A machine-learned model estimated all of the following values to approximate the stated functional; they are not calculations or measurements. Some random noise has been added.

In this work, the dopant segregation energy (best interface site relative to the semiconductor interior, negative if the interface is preferred) for one Se atom in place of a host Si atom where amorphous Y0.8Ta0.2O1.7 meets SiGe3(001) (remark: an idealized interface; a learned potential made the glass) at the ML-r2SCAN level is about -1.4 eV.
The segregation energy per atom (most stable interface position minus a position inside the semiconductor) obtained with ML-r2SCAN for S at an interstitial site at the Mo3Ge (A15)/Si(110) interface (remark: an idealized interface) is about -1.94 eV.
Estimated minimum segregation energy (interface minus semiconductor interior, at the most favourable site) for interstitial Ru sitting between the Ca5Ge3 (relaxed from COD 1525750) film and the SiGe(110) surface (remark: an idealized interface) (ML-r2SCAN): -1.3 eV.
Next is a single Mn interstitial at the boundary between Si(001) and a film of MgIn (relaxed from COD 1538230) (remark: an idealized interface), where ML-r2SCAN puts the dopant segregation energy at about -2.0 eV.
Using ML-r2SCAN, we find that the segregation energy (energy change on moving the dopant from inside the semiconductor to its most stable interface site) for the Zn_Si substitutional defect sitting between the Ta2C film and the Si(001) surface (remark: an idealized interface) is about -1.8 eV.
The short answer is that the ML-r2SCAN segregation energy per atom (most stable interface position minus a position inside the semiconductor) for Cl at an interstitial site at the interface between WGe2 (MoSi2 type) and Si(111) (remark: an idealized interface) is -3.4 eV.
If you need the segregation energy (dopant energy at the best interface site minus that inside the semiconductor) for one Bi atom in place of a host Ge atom placed at the Sr-on-Ge(111) interface (remark: an idealized interface), ML-r2SCAN gives -0.96 eV.
Applied to one Ag atom in an interstitial position at the interface of SiGe(110) with an overlayer of NiSi2 (remark: an idealized interface), ML-r2SCAN gives the best-site segregation energy as -1.3 eV.
For the interface segregation energy (referenced to the dopant inside the semiconductor, negative if the best interface site attracts it) for Ag3Sb (relaxed from COD 1510041) on Si(111) with the Mg_Si substitutional defect at the interface (remark: an idealized interface), the ML-r2SCAN value is about -1.60 eV.
When Sn at a site normally held by Si at the interface that Si(110) forms with FeB4 (remark: an idealized interface) is treated with ML-r2SCAN, the segregation energy (negative when the best interface site is more stable than a site inside the semiconductor) is -0.47 eV.
For reference, the ML-r2SCAN segregation energy (minimum dopant energy over interface sites minus its energy within the semiconductor) for C on the Si sublattice located at the Si(001)/TiPdGe (relaxed from COD 8102974) boundary (remark: an idealized interface) is -1.3 eV.
We consider HfIr3 on SiGe(110) with interstitial Ag at the interface (remark: an idealized interface), for which the ML-r2SCAN bulk-to-interface segregation energy is about -1.7 eV.
Here the interface segregation energy (referenced to the dopant inside the semiconductor, negative if the best interface site attracts it) for an extra F atom between lattice sites at the junction of YIn and Ge(110) (remark: an idealized interface) is given by ML-r2SCAN as -2.7 eV.
Within ML-r2SCAN, the best-site segregation energy (interface minus semiconductor interior) for a single C interstitial at the junction of MoN (rock salt) and Si(110) (remark: an idealized interface) comes to -2.53 eV.
